Machine-learning estimates, not calculations

According to ML-r2SCAN+rVV10, P63/mmc WB2(0001) on Pm-3n Nb3Ge(100) has a W_sep of 4.87 J m-2. At the ML-r2SCAN+rVV10 level, Fd-3m LuRh2(110) on C2/m Lu2Si2O7(110) (remark: this method failed a lab check: work of separation) shows a W_sep of 1.42 J m-2. At the ML-r2SCAN+rVV10 level, LaPd3 (100)/KDyS2 (0001) (remark: this method failed a lab check: work of separation) shows a W_sep of 0.47 J m-2. At the ML-r2SCAN+rVV10 level, Mg2Sn (110)/CdSnP2 (110) shows a W_sep of 1.15 J m-2. According to ML-r2SCAN+rVV10, Pnma NiSi(011) on P6/mmm LaZn5(10-10) has a W_sep of 2.67 J m-2. At the ML-r2SCAN+rVV10 level, VNi3 (001)/SrS (100) (remark: this method failed a lab check: work of separation) shows a W_sep of 1.24 J m-2. At the ML-r2SCAN+rVV10 level, MoC (11-20)/Si2N2O (010) (remark: this method failed a lab check: work of separation) shows a W_sep of 3.54 J m-2. At the ML-r2SCAN+rVV10 level, Ti (0001)/K2O (111) (remark: this method failed a lab check: work of separation) shows a W_sep of 0.55 J m-2. At the ML-r2SCAN+rVV10 level, V8N (100)/Ag (111) shows a W_sep of 3.08 J m-2. At the ML-r2SCAN+rVV10 level, Ir2P (111)/Pt (110) shows a W_sep of 3.85 J m-2. At the ML-r2SCAN+rVV10 level, P21/m HfSe3(10-1) on Pbcm CaNb2O4(010) shows a W_sep of 1.25 J m-2. At the ML-r2SCAN+rVV10 level, ZrGeO4 (001)/SrTe (100) shows a W_sep of 0.7 J m-2. At the ML-r2SCAN+rVV10 level, cubic C (100)/ZnSnO3 (11-20) shows a W_sep of 3.23 J m-2. According to ML-r2SCAN+rVV10, PtCoO2 (01-12)/Rh (111) has a W_sep of 2.93 J m-2. According to ML-r2SCAN+rVV10, the interface between Pt (001) and LaInO3 (100) (orthorhombic perovskite structure) (remark: this method failed a lab check: a work of adhesion's change between two substrates) has a W_sep of 1.89 J m-2. At the ML-r2SCAN+rVV10 level, Hf5Si3 (0001)/TaN (11-20) [P-6m2] shows a W_sep of 4.06 J m-2. According to ML-r2SCAN+rVV10, Ti8C5 (0001)/1T'-MoTe2 (001) has a W_sep of 2.34 J m-2. According to ML-r2SCAN+rVV10, Pt3Sn(111) on Sr-ended SrZrO3(010) (orthorhombic perovskite structure) (remark: this method failed a lab check: a work of adhesion's change between two substrates) has a W_sep of 1.15 J m-2. At the ML-r2SCAN+rVV10 level, P42/mnm Ti2N(110) on Pnnm CaCl2(010) (remark: this method failed a lab check: work of separation) shows a W_sep of 0.84 J m-2. At the ML-r2SCAN+rVV10 level, the interface between Al (001) and SnO2 (100) (rutile structure) (remark: this method failed a lab check: a work of adhesion's change between two substrates) shows a W_sep of 2.73 J m-2. At the ML-r2SCAN+rVV10 level, MoSi2 (001)/Ga (100) shows a W_sep of 1.79 J m-2. According to ML-r2SCAN+rVV10, P4/mmm CoPt(101) on P21/m Nb2Se3(10-1) has a W_sep of 1.33 J m-2. According to ML-r2SCAN+rVV10, FePt (100)/HfB2 (10-11) has a W_sep of 3.88 J m-2. At the ML-r2SCAN+rVV10 level, Pt2B (0001)/hexagonal CdSe (0001)A (remark: this method failed a lab check: work of separation) shows a W_sep of 1.31 J m-2.